Machine-learning estimates for known or invented materials

(101) Li2SnSiS4 surface (I-42m) by ML-r²SCAN => ionization energy 5.40 eV
(100) Ba2ZnAs2 surface (Ibam) by ML-r²SCAN => ionization energy 2.66 eV
CaMg3TiMo3O15 (P-1), (101) surface by ML-r²SCAN+rVV10 => ionization energy 7.39 eV
(21-31) Cu3Si4SnO14 surface (R3) by ML-r²SCAN => ionization energy 7.06 eV
AgH3RuCl3 (P-4), (101) surface by ML-r²SCAN+rVV10 => ionization energy 6.08 eV
(001) InSiS surface (P2/m) by ML-r²SCAN+rVV10 => ionization energy 5.53 eV
(0001) BaSi2As3 surface (P-31m) by ML-r²SCAN+rVV10 => ionization energy 2.67 eV
(10-1) strontium aluminum niobate surface (P2_1/c) by ML-r²SCAN => ionization energy 6.06 eV
(110) selenium disulphide surface (P4_2/mbc) by ML-r²SCAN => ionization energy 5.81 eV
(010) CsTi2Cl7 surface (P2/c) by ML-r²SCAN+U+rVV10 => ionization energy 5.65 eV
(110) beryllium sulphide surface (F-43m) by ML-r²SCAN => ionization energy 6.73 eV
(211) Ba2PtTiO6 surface (Fm-3m) by ML-r²SCAN => ionization energy 5.08 eV
(001) SrSnN2 surface (P4/nmm) by ML-r²SCAN+rVV10 => ionization energy 3.03 eV
(001) Sr3Co2WO9 surface (C2/m) by ML-r²SCAN+U => ionization energy 4.56 eV
(0001) GaSiS3 surface (P-31m) by ML-r²SCAN+rVV10 => ionization energy 6.44 eV
(001) AlGa2S3 surface (Pnnm) by ML-r²SCAN+rVV10 => ionization energy 6.04 eV